Estimated by a model fitted to DFT

compound; symmetry; system; theory; remark; (−3/−1) thermodynamic transition level above the valence band edge [eV]
monoclinic HfO2; P21/c; Na on Hf's site next to Ti on Hf's site; surrogate HSE06 hybrid DFT; shallow levels aren't counted; 1.69